# Approximate values from a learned model for materials that may not exist (not simulated directly)

When the interface of Si0.34375Ge0.65625 with Si0.53125Ge0.46875 on Si(001) is calculated with ML-HSE06 + spin-orbit coupling (remark: this method failed a lab check), the electron barrier from Si0.34375Ge0.65625 into Si0.53125Ge0.46875 is -0.07 eV.

We ran ML-r2SCAN+rVV10 on the Pt4Zn3Au (801) surface (Pmmm, No. 47) and found that its WF is 5.13 eV.